Approximate values from a learned model for real and hypothetical materials (not calculations):

crystal, space group, method, εs
SrSc2MoO6, P1, ML-r2SCAN+U and HSE06, 20.8